Estimated by a model fitted to DFT

Calculations on a defect pair of Se at the N position and the Li interstitial in wurtzite GaN with ML-estimated hybrid DFT (HSE06) yield an E<sub>b</sub> for (Se<sub>N</sub>–Li<sub>i</sub>)[2+] formed from Se<sub>N</sub>[+] + Li<sub>i</sub>[+] (energy cost of separating the pair) of -0.35 eV.
Calculations on a defect pair of Li at the Al position and Sb at the Al position in alpha-Al<sub>2</sub>O<sub>3</sub> with ML-predicted hybrid DFT (HSE06) yield an E<sub>b</sub> for (Li<sub>Al</sub>–Sb<sub>Al</sub>)[+] formed from Li<sub>Al</sub>[-] + Sb<sub>Al</sub>[2+] (energy cost of separating the pair) of 1.38 eV.
Calculations on a defect pair of F at the O position and the Cu interstitial in m-HfO<sub>2</sub> with estimated hybrid DFT (HSE06) yield an E<sub>b</sub> for (F<sub>O</sub>–Cu<sub>i</sub>)[0] formed from F<sub>O</sub>[+] + Cu<sub>i</sub>[-] (energy cost of separating the pair) of 0.63 eV.
With ML-predicted hybrid DFT (HSE06), we obtain for a defect pair of Sn at the Mo position and Ti at the Mo position in 2H-MoS<sub>2</sub> an E<sub>b</sub> for (Sn<sub>Mo</sub>–Ti<sub>Mo</sub>)[2-] formed from Sn<sub>Mo</sub>[-] + Ti<sub>Mo</sub>[-] (energy cost of separating the pair) of -0.04 eV.
Calculations on B on Si's site next to interstitial F in 4H-SiC (P63mc) with ML-estimated hybrid DFT (HSE06) yield an E<sub>b</sub> for neutral defects (energy cost of separating the pair) of 3.51 eV.
Calculations on a defect pair of substitutional P and the H interstitial in diamond cubic Si with surrogate hybrid DFT (HSE06) yield an E<sub>b</sub> for E<sub>F</sub> = E<sub>v</sub> + E<sub>g</sub>/2 (energy cost of separating the pair) of 0.5 eV.
Calculations on a defect pair of As at the Ga position and the Na interstitial in monoclinic Ga<sub>2</sub>O<sub>3</sub> with surrogate hybrid DFT (HSE06) yield an E<sub>b</sub> for (As<sub>Ga</sub>–Na<sub>i</sub>)[+] formed from As<sub>Ga</sub>[0] + Na<sub>i</sub>[+] (energy cost of separating the pair) of 0.18 eV.
With ML-estimated hybrid DFT (HSE06), we obtain for a defect pair of Mg at the Si position and the N interstitial in alpha-quartz O<sub>2</sub>Si an E<sub>b</sub> for neutral defects (energy cost of separating the pair) of 3.91 eV.